Surrogate-model predictions

Formula, Method, Remark, Result
VTc(110) on top of TaB(001), estimated r2SCAN+rVV10, -, work of separation per unit area 4.93 J/m²
Ni(001) in contact with ReB2(10−10), estimated r2SCAN+rVV10, "this method has passed no lab check, and failed one on pairs that react", interface separation energy 5.19 J/m²
Ta(110) on GaPO4(01−12) (berlinite structure), estimated r2SCAN+rVV10, this method failed a lab check: a work of adhesion's change between two substrates, interface separation energy 2.31 J/m²
TaS2(0001) on top of CaNb2O6(100), estimated r2SCAN+rVV10, this method failed a lab check: work of separation, work of separation per unit area 0.6 J/m²